Surrogate-model predictions

ML-r2SCAN+rVV10 predicts that P-6m2 WC(11-20) on P-31c Ti3O(10-10) has a work of separation per unit area of 4.91 J m-2.

ML-r2SCAN+rVV10 gives the ZrRu(100) (Pm3̄m)/BaPd(010) (Cmcm) interface a work of separation per unit area of 2.24 J m-2.

ML-r2SCAN+rVV10 gives P42/mnm RuO2(101) on P63/mmc MoTe2(0001) (remark: this method failed a lab check: work of separation) a work of separation per unit area of 0.4 J m-2.

ML-r2SCAN+rVV10 gives the Hf₅Te₄(110) (I4/m)/Na₂S(110) (Fm3̄m) interface (remark: this method failed a lab check: work of separation) a work of separation per unit area of 0.56 J m-2.

ML-r2SCAN+rVV10 predicts that P-6m2 MoP(10-10) on R-3m KPrS2(0001) (remark: this method failed a lab check: work of separation) has a work of separation per unit area of 0.42 J m-2.

ML-r2SCAN+rVV10 predicts that the Yb(100) (Fm3̄m)/Cu₂WS₄(001) (I4̄2m) interface (remark: this method failed a lab check: work of separation) has a work of separation per unit area of 1.56 J m-2.

ML-r2SCAN+rVV10 predicts that the TmIn₃(111) (Pm3̄m)/ZrRu(100) (Pm3̄m) interface has a work of separation per unit area of 3.44 J m-2.

ML-r2SCAN+rVV10 predicts that the Co₂FeAl(111) (Fm3̄m)/Al(111) (Fm3̄m) interface has a work of separation per unit area of 4.16 J m-2.

ML-r2SCAN+rVV10 gives I4/mcm Hf2Si(101) on P-3m1 MgBr2(0001) (remark: this method failed a lab check: work of separation) a work of separation per unit area of 0.43 J m-2.

ML-r2SCAN+rVV10 gives the RhTe(101̄0) (P6₃/mmc)/LaInO₃(001) (Pnma) interface (remark: this method failed a lab check: work of separation) a work of separation per unit area of 0.72 J m-2.

ML-r2SCAN+rVV10 gives I-42d CuPN2(101) on Fm-3m RbF(100) a work of separation per unit area of 0.77 J m-2.

ML-r2SCAN+rVV10 gives the Cs₂S₃(110) (Cmc2₁)/Se(101̄0) (P3₁21) interface a work of separation per unit area of 0.26 J m-2.

ML-r2SCAN+rVV10 predicts that the YPd₃(100) (Pm3̄m)/CdZnTe₂(001) (P4̄m2) [zincblende (100)] interface (remark: this method failed a lab check: work of separation) has a work of separation per unit area of 1.57 J m-2.

ML-r2SCAN+rVV10 predicts that the Rb₂PtS₂(013) (Immm)/NaF(100) (Fm3̄m) interface has a work of separation per unit area of 0.44 J m-2.

ML-r2SCAN+rVV10 predicts that the PtGe₂(110) (Pnnm)/CaS(100) (Fm3̄m) interface (remark: this method failed a lab check: work of separation) has a work of separation per unit area of 0.54 J m-2.

ML-r2SCAN+rVV10 predicts that the Pd(100) (Fm3̄m)/MoO₂(010) (P2₁/c) interface has a work of separation per unit area of 1.64 J m-2.